Estimated by a model fitted to DFT

compound	space group	case	functional	remark	result
4H-SiC	P63mc	complex of one Si atom in place of a host C atom and F on the Si sublattice at nearest-neighbour separation	ML-predicted HSE06	-	fixed-charge binding energy for F_Si(-1) + Si_C(0) → F_Si–Si_C(-1) 2.81 eV
alpha-quartz SiO2	P3221	complex of an Ag atom occupying a Si site and Fe substituting for Si	ML-HSE06	shallow levels aren't counted	-1/-2 level, VBM-referenced 3.1 eV
monoclinic ZrO2	-	nearest-neighbor pair of interstitial Ni and substitutional P on the Zr sublattice	ML-HSE06	-	neutral complex dissociation energy 1.3 eV
monoclinic HfO2	P21/c	O interstitial in the first coordination shell of Na on the Hf sublattice	ML-predicted HSE06	shallow levels aren't counted	transition level above valence band (-3/-5) 3.2 eV